Surrogate-model predictions

compound  symmetry  case  theory  remark  result
diamond cubic Si  Fd-3m  Cl on Si's site next to interstitial Co  ML-predicted HSE06  -  pairing energy for Cl_Si^{+1} + Co_i^{+1} -> (Cl_Si–Co_i)^{+2} (positive if bound) 0.44 eV
anatase titania  -  phosphorus-nickel pair (P_O–Ni_i)  estimated HSE06  shallow levels aren't counted  acceptor level (−1/0) above Ev 3.3 eV
beta-gallium(III) oxide  C2/m, no. 12  molybdenum-nitrogen pair (MoGa–NO)  surrogate HSE06  shallow levels aren't counted  donor level (0/+1) above Ev 2.61 eV
α-quartz germania  P3_121, no. 152  titanium-vacancy pair (TiGe–VO)  estimated HSE06  -  pairing energy for neutral pair from neutral constituents (positive if bound) -0.41 eV
4H-silicon carbide  -  yttrium-potassium pair (Y_C–K_i)  surrogate HSE06  -  pairing energy for neutral pair from neutral constituents (positive if bound) 2.26 eV
wurtzite aluminum nitride  -  molybdenum-niobium pair (MoAl–NbAl)  ML-HSE06  -  pairing energy for Mo_Al^{+1} + Nb_Al^{+1} -> (Mo_Al–Nb_Al)^{+2} (positive if bound) 0.1 eV
wurtzite gallium(III) nitride  P6_3mc, no. 186  tungsten-zirconium pair (WGa–ZrGa)  surrogate HSE06  shallow levels aren't counted  donor level (0/+1) above Ev 3.07 eV
α-germanium  -  nickel-oxygen pair (Ni_i–O_i)  ML-estimated HSE06  -  pairing energy for neutral pair from neutral constituents (positive if bound) 0.37 eV
tetragonal zirconium dioxide  P4_2/nmc, no. 137  v_O-mediated Se_O diffusion, neutral  ML-estimated r2SCAN  -  migration barrier 2.73 eV
zirconium orthosilicate  I4_1/amd, no. 141  oxygen-nickel pair (O_Si–Ni_i)  surrogate HSE06  -  pairing energy for O_Si^{+1} + Ni_i^{+2} -> (O_Si–Ni_i)^{+3} (positive if bound) 0.25 eV
molybdenite (molybdenum disulphide)  P6_3/mmc, no. 194  nitrogen-vacancy pair (NS–VMo)  ML-predicted HSE06  -  pairing energy for N_S^{-1} + v_Mo^{-1} -> (N_S–v_Mo)^{-2} (positive if bound) -0.14 eV
antiferrodistortive STO  -  antimony-silicon pair (SbSr–SiSr)  ML-HSE06  -  pairing energy for neutral pair from neutral constituents (positive if bound) 0.44 eV
wurtzite ZnO  P63mc  Ag on Zn's site next to Fe on Zn's site  ML-predicted HSE06  shallow levels aren't counted  donor level (0/+1) above Ev 0.85 eV
monoclinic HfO2  P21/c  P on O's site next to interstitial F  ML-estimated HSE06  -  pairing energy for P_O^{+7} + F_i^{-1} -> (P_O–F_i)^{+6} (positive if bound) 2.76 eV
rock-salt zirconium mononitride  Fm-3m, no. 225  v_N-mediated As_N diffusion  ML-predicted r2SCAN  -  migration barrier 4.44 eV
wurtzite beryllia  P6_3mc, no. 186  germanium hopping between interstitial positions, +4 charge state  estimated HSE06  -  migration barrier 2.68 eV
α-Al2O3  R-3c  Sn on Al's site next to a vacancy of Al  ML-predicted HSE06  -  pairing energy for Sn_Al^{+1} + v_Al^{-3} -> (Sn_Al–v_Al)^{-2} (positive if bound) 1.73 eV
C54 titanium disilicide  Fddd, no. 70  v_Si-mediated Au_Si diffusion  estimated r2SCAN  -  migration barrier 1.47 eV
beta-Si3N4  P63/m  interstitial K next to interstitial N  ML-estimated HSE06  shallow levels aren't counted  double donor level (+1/+2) above Ev 0.57 eV
bixbyite indium(III) oxide  Ia-3, no. 206  oxygen-iron pair (O_In–Fe_i)  estimated HSE06  shallow levels aren't counted  double donor level (+1/+2) above Ev 1.4 eV
zinc-blende gallium(III) arsenide  F-43m, no. 216  sulfur-scandium pair (SAs–ScGa)  surrogate HSE06  -  pairing energy for S_As^{+1} + Sc_Ga^{0} -> (S_As–Sc_Ga)^{+1} (positive if bound) 0.28 eV
carbon  Fd-3m, no. 227  phosphorus-tellurium pair (PC–TeC)  surrogate HSE06  shallow levels aren't counted  donor level (0/+1) above Ev 3.53 eV
rutile stannic oxide  P4_2/mnm, no. 136  bismuth hopping between interstitial positions, +3 charge state  ML-estimated r2SCAN  -  migration barrier 1.49 eV
alpha-quartz silicon dioxide  -  arsenic-silicon pair (AsSi–SiO)  surrogate HSE06  shallow levels aren't counted  acceptor level (−1/0) below Ec 3.05 eV
zinc-blende indium(III) phosphide  F-43m, no. 216  tungsten-cobalt pair (W_In–Co_i)  ML-HSE06  shallow levels aren't counted  triple donor level (+2/+3) above Ev 0.16 eV
ceria (cerium dioxide)  Fm-3m, no. 225  indium-sodium pair (InCe–NaCe)  estimated HSE06  -  pairing energy for In_Ce^{-1} + Na_Ce^{+1} -> (In_Ce–Na_Ce)^{0} (positive if bound) 0.91 eV
zinc-blende AlAs  F-43m  Be on Al's site next to interstitial Co  estimated HSE06  -  pairing energy for neutral pair from neutral constituents (positive if bound) 2.61 eV
InGaZnO4  P2/m  Zr on Ga's site next to interstitial Cr, an ordered alloy  ML-predicted HSE06  -  pairing energy for n-type limit, EF = Ec (positive if bound) 0.29 eV
Si2N2O  Cmc21  Nb on Si's site next to O on N's site  ML-HSE06  -  pairing energy for neutral pair from neutral constituents (positive if bound) 2.56 eV
zircon-type hafnium orthosilicate  -  zirconium-vacancy pair (ZrHf–VO)  ML-estimated HSE06  shallow levels aren't counted  transition level (−4/−3) above Ev 7.23 eV
2H-WSe2  P63/mmc  F on Se's site next to interstitial C  ML-predicted HSE06  -  pairing energy for F_Se^{0} + C_i^{+1} -> (F_Se–C_i)^{+1} (positive if bound) 1.65 eV
hexagonal La2O3  P-3m1  C on La's site next to Li on La's site  ML-estimated HSE06  -  pairing energy for neutral pair from neutral constituents (positive if bound) 4.18 eV